At the ML-r2SCAN level, Ti4VGa [P21/m] shows a wavelength (dip in reflectance) of 498 nm.
At the ML-r2SCAN level, K2Ti2Nb2Sb3 [P-42m] shows a wavelength (dip in reflectance) of 521 nm.
At the ML-r2SCAN level, MoAs4 [C2/c] shows a wavelength (dip in reflectance) of 545 nm.
At the ML-r2SCAN level, TaV5Mo2 [I4/mmm] shows a wavelength (dip in reflectance) of 425 nm.